Machine-learning estimates, not calculations

{"formula": "Fm-3m HfC(100) on Immm V3B4(001)", "xc": "estimated r²SCAN+rVV10", "work of separation [J/m²]": 3.76}
{"formula": "iron platinum (100) on copper niobium sulfide (110)", "xc": "estimated r²SCAN+rVV10", "remark": "this method failed a lab check: work of separation", "work of separation [J/m²]": 2.18}
{"formula": "ThGe (100) on Ba2BiSbO6 (01-12)", "xc": "estimated r²SCAN+rVV10", "remark": "this method failed a lab check: work of separation", "work of separation [J/m²]": 1.21}
{"formula": "SrHg (110) on red lead (100)", "xc": "estimated r²SCAN+rVV10", "remark": "this method failed a lab check: work of separation", "work of separation [J/m²]": 1.95}
{"formula": "Fm-3m Ir(110) on Pa-3 RuTe2(110)", "xc": "estimated r²SCAN+rVV10", "remark": "this method failed a lab check: work of separation", "work of separation [J/m²]": 3.08}
{"formula": "P63/mmc Sc2O2S(0001) on R-3m B6P(10-11)", "xc": "estimated r²SCAN+rVV10", "work of separation [J/m²]": 1.73}
{"formula": "P-4m2 Ga2AsP(112) [zincblende (110)] on P3121 GaPO4(10-12)", "xc": "estimated r²SCAN+rVV10", "work of separation [J/m²]": 0.64}
{"formula": "trinickel diselenide (01-12) on RbErO2 (0001)", "xc": "estimated r²SCAN+rVV10", "remark": "this method failed a lab check: work of separation", "work of separation [J/m²]": 0.47}
{"formula": "zirconium (10-10) on indium arsenide (110)", "xc": "estimated r²SCAN+rVV10", "remark": "this method failed a lab check: work of separation", "work of separation [J/m²]": 2.69}
{"formula": "IrGe (001) on dicobalt silicide (101)", "xc": "estimated r²SCAN+rVV10", "work of separation [J/m²]": 3.83}
{"formula": "P63/mmc Ta4AlC3(0001) on I4/mcm Zr2Si(001)", "xc": "estimated r²SCAN+rVV10", "work of separation [J/m²]": 3.9}
{"formula": "Th2N2Te (102) on potassium zinc fluoride (100)", "xc": "estimated r²SCAN+rVV10", "work of separation [J/m²]": 1.46}
{"formula": "P4/mmm TiAl(101) on Pmn21 TaIrTe4(001)", "xc": "estimated r²SCAN+rVV10", "work of separation [J/m²]": 1.09}
{"formula": "tungsten carbide (10-11) on molybdenum diboride (10-14)", "xc": "estimated r²SCAN+rVV10", "work of separation [J/m²]": 4.97}
{"formula": "Fm-3m Cu(110) on Pbcn Rh2O3(010)", "xc": "estimated r²SCAN+rVV10", "remark": "this method failed a lab check: work of separation", "work of separation [J/m²]": 2.53}
{"formula": "Fm-3m Ir(110) on Pnnm FeP2(010)", "xc": "estimated r²SCAN+rVV10", "remark": "this method failed a lab check: work of separation", "work of separation [J/m²]": 4.17}